Predictions of a model fitted to DFT for possibly hypothetical materials (not calculations):

Compound  Symmetry  Theory  Bandwidth of hyperbolic dispersion [eV]
Ho2Ir3ZnGe4  P-4m2  ML-r2SCAN  0.00
HfSn3Os2  Cmmm  ML-r2SCAN  0.00
Mg2Rh5PtB2  P4/mbm  ML-r2SCAN  0.00
Sc3InS  Imma  ML-r2SCAN  0.00
Ba7Co2Cu23Pt  Ibam  ML-r2SCAN  0.00
Ti2Ni2Rh  P4/mbm  ML-r2SCAN  0.00
Ba2Au4Sn3Ga  P-4m2  ML-r2SCAN  0.00
SrIn(BO3)2  R-3  ML-r2SCAN  0.00
ScNiZn2  Cmcm  ML-r2SCAN  0.00
VMoRh2  Cmmm  ML-r2SCAN  0.00
Sr3Ca12Mg  P4/mmm  ML-r2SCAN  0.00
Lu4Hf28B8P3N21  I-4m2  ML-r2SCAN  0.00